Rough figures, taken from calculations and perturbed at random.

Evaluating the solute segregation energy ΔE_seg referenced to a bulk-like site in Ge for Te in place of Ge or Si at the interface of Ge on Si(001) (1.69×10¹⁴ per cm²) with approximate r2SCAN gives about -0.16 eV.
The predicted separation work for LiZn(100) (Fd-3m) on top of Ac(100) (Fm-3m), using approximate r2SCAN+rVV10, is about 1.1 J/m2.
Estimated metastable (+1/0) charge transition level below the CBM for a complex of F incorporated on the C sublattice and Be incorporated on the Si sublattice in 4H-silicon carbide (approximate HSE06): 0.87 eV.
In the case of a Σ3(111) grain boundary in Mo with S at interstitial site 1, the segregation energy normalized by the number of defects from approximate r2SCAN (Ansatz, on a learned potential's structure, mesh ang: 32) is about -2.59 eV.
For a complex of C incorporated on the O sublattice and C incorporated on the O sublattice in α-quartz silica (P3221) (remark: C_O–C_O(-2) has rearranged away from the named sites), we find the approximate r2SCAN complex binding energy (isolated defects minus complex) for C_O⁻¹ + C_O⁻¹ -> (C_O–C_O)⁻² to be 1.47 eV.
Approximate HSE06 puts the 3D migration energy barrier Em for Zr migration by the interstitial mechanism in SiC (F-43m, 3C, charge +4) (remark: In r2SCAN a form with the displaced host atom further from the guest, or the host further rearranged, lies up to 0.5 eV below the lowest compact form) at about 2.60 eV.
With the approximate HSE06 functional, the (−1/−3) charge transition level above the VBM for a complex of a native O interstitial and a H interstitial defect in HZO (Pc, alloy in an ordered configuration) works out to about 3.83 eV.
In the approximate r2SCAN (Ansatz, unrelaxed) description of P for Si in plane 1 (site 1, with 4 Si as neighbours) at a contact of amorphous Ti0.33Si0.67 on Si, sample 3, the electron injection barrier shift is about -0.38 eV.
For a GaN(110) (F-43m)/SrMg2Bi2(10-11) (P-3m1) stack, the approximate r2SCAN+rVV10 with HSE06 band edges VBM of GaN relative to SrMg2Bi2 is -2.5 eV.
Approximate HSE06 complex binding energy (isolated defects minus complex) for neutral pair from neutral constituents for a complex of a F interstitial defect and Si incorporated on the Zr sublattice in monoclinic zirconia (remark: the host may rearrange around Si_Zr–F_i(0); Si_Zr–F_i can rearrange into a lower defect; the host may rearrange around F_i(0); F_i can rearrange into a lower defect): 0.9 eV.
Approximate r2SCAN+rVV10 with HSE06 band edges | a PbZrO3(001) (Pbam)/FeSe2(101) (Pnnm) stack | CBM of PbZrO3 relative to FeSe2 | 1.49 eV
Using approximate HSE06, we find that the metastable (+1/0) charge transition level above the VBM for a complex of Ti incorporated on the Hf sublattice and N incorporated on the O sublattice in baddeleyite-type hafnium oxide is 2.01 eV.
